Surrogate-model predictions

At the estimated HSE level, the Sb_{Si}-Li_{i} associate in zinc blende SiGe (an ordered alloy) shows a pairing energy for (Sb_{Si}–Li_{i})^{0} from Sb_{Si}^{+} + Li_{i}^{+} + 2 e⁻ (energy cost of separating the pair) of 0.11 eV.
According to ML-estimated HSE, Cl on Si's site next to a vacancy of Si in 4H-SiC (space group P63mc) has a pairing energy for (Cl_{Si}–V_{Si})^{0} from Cl_{Si}^{+} + V_{Si}^{-} (energy cost of separating the pair) of 2.43 eV.
At the ML-HSE level, the N_{P}-Ti_{In} associate in InP shows a pairing energy for neutral pair from neutral constituents (energy cost of separating the pair) of 0.13 eV.
According to ML-predicted HSE, the Li_{Ga}-Zr_{Ga} associate in GaN has a pairing energy for p-type limit, EF = Ev (energy cost of separating the pair) of 0.23 eV.
According to ML-estimated HSE, the K_{i}-K_{i} associate in quartz (SiO2) (space group P3221) has a pairing energy for (K_{i}–K_{i})^{0} from K_{i}^{-} + K_{i}^{+} (energy cost of separating the pair) of 2.11 eV.
According to ML-predicted HSE, the Ge_{Zr}-Cl_{i} associate in monoclinic ZrO2 has a pairing energy for neutral pair from neutral constituents (energy cost of separating the pair) of 0.75 eV.
At the ML-HSE level, the As_{Si}-Co_{i} associate in Si shows a pairing energy for EF = Ev + Eg/2 (energy cost of separating the pair) of -0.51 eV.
At the ML-estimated HSE level, the Cl_{O}-P_{O} associate in ZnO shows a pairing energy for (Cl_{O}–P_{O})^{2+} from Cl_{O}^{+} + P_{O}^{+} (energy cost of separating the pair) of -0.28 eV.
According to estimated HSE, the Sr_{Y}-C_{i} associate in cubic Y2O3 has a pairing energy for n-type limit, EF = Ec (energy cost of separating the pair) of -0.46 eV.
At the surrogate HSE level, the K_{Hf}-F_{i} associate in monoclinic HfO2 shows a pairing energy for (K_{Hf}–F_{i})^{2-} from K_{Hf}^{-} + F_{i}^{-} (energy cost of separating the pair) of 1.7 eV.
According to surrogate HSE, the O_{C}-Sb_{C} associate in C (space group Fd-3m) has a pairing energy for neutral pair from neutral constituents (energy cost of separating the pair) of 5.8 eV.
At the ML-HSE level, the C_{O}-S_{O} associate in α-Al2O3 (space group R-3c) shows a pairing energy for (C_{O}–S_{O})^{3+} from C_{O}^{3+} + S_{O}^{0} (energy cost of separating the pair) of 1.52 eV.
According to ML-predicted HSE, Na on Al's site next to a vacancy of O in rhombohedral LaAlO3 (space group R-3c) has a pairing energy for (Na_{Al}–V_{O})^{0} from Na_{Al}^{2-} + V_{O}^{2+} (energy cost of separating the pair) of 1.52 eV.
According to surrogate HSE, the W_{Be}-H_{i} associate in α-BeO has a pairing energy for (W_{Be}–H_{i})^{0} from W_{Be}^{+} + H_{i}^{-} (energy cost of separating the pair) of 2.67 eV.
According to estimated HSE, the Cr_{i}-O_{i} associate in beta-Si3N4 (space group P63/m) has a pairing energy for (Cr_{i}–O_{i})^{2+} from Cr_{i}^{2+} + O_{i}^{0} (energy cost of separating the pair) of 1.36 eV.
At the ML-estimated HSE level, the Lu_{Ga}-V_{Ga} associate in beta-Ga2O3 shows a pairing energy for EF = Ev + Eg/2 (energy cost of separating the pair) of 0.38 eV.